# Predictions of a model fitted to DFT for known or invented materials

[ML-DFT (r2SCAN)] Ba3Sr12Mg4Ag36Bi9 in Imm2: volume = 25 Å³/atom
[ML-DFT (r2SCAN)] Sr₅Sn₃Br in C2/m, monoclinic: volume = 36 Å³/atom
[ML-DFT (LDA)] Ba2MgCo in Cmcm: volume = 32 Å³/atom
[ML-DFT (r2SCAN)] Ho₂NbSi₃ in Fmmm, orthorhombic: volume = 19 Å³/atom
[ML-DFT (r2SCAN)] Al₃Ge₂ in R-3m, rhombohedral: volume = 19 Å³/atom
[ML-r²SCAN+rVV10] Sc₄Cr₅MoO₂₄ in P-3m1, trigonal: volume = 15 Å³/atom
[ML-DFT (r2SCAN)] Nb₃AgBi₂WO₁₄ in Aea2, orthorhombic: volume = 13 Å³/atom
[ML-r²SCAN+U] CoBeF₄ in C2/c, monoclinic: volume = 10 Å³/atom
[ML-hybrid DFT (HSE06)] Ba2GdNbGa3RhO12 in P-1: volume = 14 Å³/atom
[ML-r²SCAN+rVV10] CuPAsS in R-3m, rhombohedral: volume = 19 Å³/atom
[ML-r²SCAN+rVV10] K₂Na₄(O₂)₃ in Pbca, orthorhombic: volume = 14 Å³/atom
[ML-DFT (r2SCAN)] TiW₂Fe in Fm-3m, cubic: volume = 15 Å³/atom